Estimates for ideal, clean interfaces

{"formula": "Mo2N(001) (anti-anatase structure)–Ir(001) interface", "xc": "ML-estimated r²SCAN+rVV10", "remark": "this method has passed no lab check, and failed one on pairs that react", "reversible work per unit area to separate the interface into two free surfaces [J/m^2]": 4.57}
{"formula": "TaSb2(10-1) [C2/m] grown on RuTe2(100) [Pa-3]", "xc": "ML-estimated r²SCAN+rVV10", "remark": "this method failed a lab check: work of separation", "work per unit area to separate the interface into two free surfaces [J/m^2]": 1.02}
{"formula": "BaBiO3(010) [C2/m] grown on AlSb(110) [F-43m]", "xc": "ML-estimated r²SCAN+rVV10", "work per unit area to separate the interface into two free surfaces [J/m^2]": 1.92}
{"formula": "AlP(100) [F-43m] grown on MgIn2S4(100) [Fd-3m]", "xc": "ML-estimated r²SCAN+rVV10", "work per unit area to separate the interface into two free surfaces [J/m^2]": 2.38}
{"formula": "MoP2(010) [Cmc2_1] grown on PdCoO2(01-12) [R-3m]", "xc": "ML-estimated r²SCAN+rVV10", "work per unit area to separate the interface into two free surfaces [J/m^2]": 1.3}
{"formula": "P63/mmc NiSb(0001) on Fm-3m LaH2(111)", "xc": "ML-estimated r²SCAN+rVV10", "work per unit area to separate the interface into two free surfaces [J/m^2]": 2.99}
{"formula": "BaZrO3(100) [Pm-3m] grown on NbFeSb(100) [F-43m]", "xc": "ML-estimated r²SCAN+rVV10", "work per unit area to separate the interface into two free surfaces [J/m^2]": 1.57}
{"formula": "Nb3S4(11-20) [P6_3/m] grown on InGaN2(010) [Pmc2_1] [wurtzite (10-10)]", "xc": "ML-estimated r²SCAN+rVV10", "remark": "this method failed a lab check: work of separation", "work per unit area to separate the interface into two free surfaces [J/m^2]": 1.43}
{"formula": "P6/mmm MgB2(0001) on P-3m1 SrMg2N2(0001)", "xc": "ML-estimated r²SCAN+rVV10", "remark": "this method failed a lab check: work of separation", "work per unit area to separate the interface into two free surfaces [J/m^2]": 2.81}
{"formula": "MgB2(0001) [P6/mmm] grown on TmMg(100) [Pm-3m]", "xc": "ML-estimated r²SCAN+rVV10", "work per unit area to separate the interface into two free surfaces [J/m^2]": 4.57}
{"formula": "Pm-3n Cr3Si(110) on Cmcm HfGe2(010)", "xc": "ML-estimated r²SCAN+rVV10", "work per unit area to separate the interface into two free surfaces [J/m^2]": 4.32}
{"formula": "LuN(100) [Fm-3m] grown on SrTiO3(110) [Pm-3m]", "xc": "ML-estimated r²SCAN+rVV10", "work per unit area to separate the interface into two free surfaces [J/m^2]": 1.27}
{"formula": "Cu(111) [Fm-3m] grown on TbZn(111) [Pm-3m]", "xc": "ML-estimated r²SCAN+rVV10", "work per unit area to separate the interface into two free surfaces [J/m^2]": 2.71}
{"formula": "NbTe4(110) [P4/mcc] grown on NiAl(110) [Pm-3m]", "xc": "ML-estimated r²SCAN+rVV10", "work per unit area to separate the interface into two free surfaces [J/m^2]": 0.94}
{"formula": "Pm-3m MgPd(111) on P6/mmm TaB2(0001)", "xc": "ML-estimated r²SCAN+rVV10", "work per unit area to separate the interface into two free surfaces [J/m^2]": 3.37}
{"formula": "La2O2Te(101) [I4/mmm] grown on CdAs2(100) [I4_122]", "xc": "ML-estimated r²SCAN+rVV10", "work per unit area to separate the interface into two free surfaces [J/m^2]": 0.59}
{"formula": "GaAs(110) [F-43m] grown on ScAlN2(010) [Pmc2_1] [wurtzite (10-10)]", "xc": "ML-estimated r²SCAN+rVV10", "work per unit area to separate the interface into two free surfaces [J/m^2]": 1.31}
{"formula": "CdS(0001)A [P6_3mc] grown on CaMg2Sb2(0001) [P-3m1]", "xc": "ML-estimated r²SCAN+rVV10", "work per unit area to separate the interface into two free surfaces [J/m^2]": 0.81}
{"formula": "P4/mmm NbIr(101) on I-42m Cu2HgGeS4(103)", "xc": "ML-estimated r²SCAN+rVV10", "remark": "this method failed a lab check: work of separation", "work per unit area to separate the interface into two free surfaces [J/m^2]": 2.76}
{"formula": "Mo3Ga(110) [Pm-3n] grown on ZrS(001) [P4/nmm]", "xc": "ML-estimated r²SCAN+rVV10", "work per unit area to separate the interface into two free surfaces [J/m^2]": 2.15}
{"formula": "Al(110) [Fm-3m] grown on KSmS2(10-14) [R-3m]", "xc": "ML-estimated r²SCAN+rVV10", "remark": "this method failed a lab check: work of separation", "work per unit area to separate the interface into two free surfaces [J/m^2]": 0.82}
{"formula": "MnO2(100) [P4_2/mnm] grown on In2Si2O7(110) [C2/m]", "xc": "ML-estimated r²SCAN+rVV10", "work per unit area to separate the interface into two free surfaces [J/m^2]": 0.91}
{"formula": "NbSb2(20-1) [C2/m] grown on Sr3P2O8(01-12) [R-3m]", "xc": "ML-estimated r²SCAN+rVV10", "remark": "this method failed a lab check: work of separation", "work per unit area to separate the interface into two free surfaces [J/m^2]": 0.49}
{"formula": "Au(111) [Fm-3m] grown on Pd5B2(201) [C2/c]", "xc": "ML-estimated r²SCAN+rVV10", "work per unit area to separate the interface into two free surfaces [J/m^2]": 2.66}